# Machine-learning estimates for known or invented materials

Crystal; Symmetry; Case; Functional; Remark; Result
Zn3Ni13O16; P4/mmm; -; ML-r²SCAN+U; -; direction-averaged coefficient of linear thermal expansion (CLTE) at room temperature 9.2 ×10⁻⁶ K⁻¹
ZrTa2C2; Cm; (11-2) surface; ML-r²SCAN; -; surface energy per unit area 2.28 J/m^2
Ca2YSc; P4mm; -; ML-r²SCAN; -; Drude plasma frequency 1.90 eV
amorphous hafnium oxide/GaMn interface, with 4.5 interfacial O atoms per nm²; -; -; ML-r²SCAN; a learned potential made the glass; unrelaxed W_sep 2.36 J/m^2
ML WSSe (S side down)/HfSiS; -; -; ML-r²SCAN+rVV10; -; unrelaxed work of adhesion 0.29 J/m^2
Ca4IrO6; R-3c; -; ML-r²SCAN; -; direction-averaged coefficient of linear thermal expansion (CLTE) at room temperature 12.0 ×10⁻⁶ K⁻¹
titanium diboride (0001) [P6/mmm]/YAG(110) [Ia-3d] stack; -; -; ML-r²SCAN+rVV10 with HSE06 band edges; this method failed a lab check; Φ_Bn 1.50 eV
a-Si16.3Ta10.4Y5.9O67.4; -; -; ML-r²SCAN; a learned potential made the glass; form. energy -3.08 eV/atom
CuTc on amorphous ZrO2; -; -; ML-r²SCAN; "a learned potential made the glass; this method failed a lab check"; effective metal work function 4.11 eV
amorphous aluminum-carbon (43 at.% Al and 57 at.% C, ρ = 2.407 g/cm³); -; -; ML-r²SCAN+rVV10; a learned potential made the glass; energy of formation from the elements 0.23 eV/atom
CsNaMnAs2O6; P21/c; -; ML-r²SCAN+U; -; incompressibility 32.4 GPa
NbIr3(100) [Pm-3m]/molybdenum trioxide (100) [Pnma] stack; -; -; ML-r²SCAN+rVV10 with HSE06 band edges; this method failed a lab check; Φ_Bn 0.19 eV
Al0.125Ga0.875As/Al0.0625Ga0.9375As heterojunction, pseudomorphic on GaAs(001); -; -; ML-HSE06 + spin-orbit coupling; this method failed a lab check; electron barrier from Al0.125Ga0.875As into Al0.0625Ga0.9375As -0.05 eV
cobalt disilicide (110) [Fm-3m]/InGaN2(100) [Pmc21] [wurtzite (11-20)] stack; -; -; ML-r²SCAN+rVV10 with HSE06 band edges; this method failed a lab check; Φ_Bn -0.14 eV
interface between amorphous Si0.8Mg0.2O1.8 and 4H-SiC; -; -; ML-r²SCAN with hybrid band edges; "a learned potential made the glass; this method failed a lab check"; conduction-edge offset (barrier for electrons) 2.63 eV
monolayer TiS3 on Nb2CS2; -; -; ML-r²SCAN+rVV10 with HSE06 band edges; this method failed a lab check; Φ_Bn 0.84 eV